Learned estimates of DFT results (not first-principles results).

With ML-DD-r2SCANH with spin-orbit coupling, we obtain for the potassium lithium vanadium sulfide KLi2VS4 [#121] a predicted bandgap energy of 3.11 eV.
Calculations on NaSbP2Se6 [#4] with ML-HSE06 yield a predicted bandgap energy of 2.36 eV.
Calculations on Hg2Si2O5 [#155] with ML-HSE06 yield a predicted bandgap energy of 3.40 eV.
Calculations on BiOCl [P4/nmm] with ML-HSE06+D3 yield a predicted bandgap energy of 3.62 eV.
Calculations on the strontium lanthanum gallium oxide SrLa2Ga2O7 [#139] with ML-HSE06 yield a predicted bandgap energy of 4.56 eV.
Calculations on Sn2Zn(H2S2O7)2·2H2O [#2] with ML-HSE06 yield a predicted bandgap energy of 5.16 eV.
With ML-HSE06, we obtain for the calcium gadolinium copper oxide Ca3GdCu4O12 [#6] a predicted bandgap energy of 0.00 eV.
Calculations on Cs3In3(PO4)4 [#15] with ML-HSE06 yield a predicted bandgap energy of 5.21 eV.
Calculations on the barium silver magnesium selenide BaAgMgSe2 [#62] with ML-HSE06 yield a predicted bandgap energy of 0.00 eV.
Calculations on the lanthanum aluminum bromide La3AlBr3 [#221] with ML-HSE06 yield a predicted bandgap energy of 0.00 eV.
With ML-HSE06, we obtain for the scandium zirconium iridium arsenide ScZrIr2As2 [#6] a predicted bandgap energy of 0.00 eV.
Calculations on SrAl3(BO3)4 [#155] with ML-HSE06 yield a predicted bandgap energy of 0.00 eV.
With ML-HSE06, we obtain for the nickel molybdenum oxide Ni3MoO6 [#206] a predicted bandgap energy of 2.63 eV.
Calculations on La4ZnGaO [Cm] with ML-HSE06 yield a predicted bandgap energy of 0.00 eV.
With ML-HSE06, we obtain for CsLuZnSbF9 [#12] a predicted bandgap energy of 5.72 eV.
With ML-HSE06, we obtain for Cu7PdSb8F48 [#12] a predicted bandgap energy of 0.04 eV.